The following values are all machine-learning estimates of the named functional's results, rather than calculations or measurements. Some random noise has been added.

Note on a defect pair of Au incorporated on the W sublattice and Na incorporated on the W sublattice (AuW–NaW) in 2H-WSe2: binding energy (neutral defects, positive if bound) with surrogate HSE06 is 1.19 eV.
Note that the surrogate HSE06 binding energy (positive if they attract) (between neutral defects) for O on F's site next to interstitial Ta in CaF2 (Fm-3m) is 7.4 eV.
The complex binding energy (isolated defects minus complex) for neutral defects obtained with surrogate HSE06 for a vanadium interstitial defect neighboring a substitutional Si impurity at the Te site in zinc telluride is 3.5 eV.
For a nitrogen-for-phosphorus substitution paired with a selenium-for-phosphorus substitution in gallium monophosphide, the surrogate HSE06 binding energy (positive if they attract) (between neutral defects) is about 1.0 eV.
In the surrogate HSE06 description of Ta at the Sr position adjacent to Zn at the Ti position (TaSr–ZnTi) in tetragonal SrTiO₃ (#140), the binding energy (positive if they attract) (between neutral defects) is 4.49 eV.
Question: For the (La_Ti + C_Ti) complex in anatase (titanium dioxide), what is the E_b (neutral pair from neutral constituents, positive = bound) in surrogate HSE06? Answer: 1.3 eV.
[surrogate HSE06] The complex binding energy (neutral defects, isolated defects minus complex) for a nearest-neighbor Ta_i–Al_i pair in cubic SZn is 2.41 eV.
The predicted complex binding energy for neutral defects (positive means attraction) for a Sc–Pd defect pair (Sc_Cd–Pd_i) in cadmium telluride, using surrogate HSE06, is 1.0 eV.
The binding energy (positive means attraction) for neutral defects for Ta on Si's site next to interstitial Cr in 4H-SiC (P63mc), according to surrogate HSE06, is 1.11 eV.
With the surrogate HSE06 functional, the binding energy (positive if they attract) (between neutral defects) for Cl on O's site next to interstitial Zn in rutile GeO2 (P42/mnm) works out to -0.7 eV.
In this work, the binding energy Eb (energy released on pairing) for neutral defects for a zirconium atom occupying a titanium lattice site next to the platinum interstitial in anatase titanium(IV) oxide at the surrogate HSE06 level is 1.0 eV.
The surrogate HSE06 prediction for the complex binding energy (neutral defects, isolated defects minus complex) of a Br–W defect pair (Br$_{\mathrm{O}}$–W$_{\mathrm{i}}$) in θ-aluminium oxide (#12) is -1.0 eV.
Surrogate HSE06 predicts the binding energy (positive if they attract) (between neutral defects) for the (Sb_P–Fᵢ) defect complex in zinc-blende InP to be 0.59 eV.
The surrogate HSE06 pairing energy (energy cost of separating the pair) for neutral pair from neutral constituents for a defect pair of Ge replacing Mo and Te replacing S in molybdenite (MoS₂) (P6₃/mmc, hexagonal) is -0.16 eV.
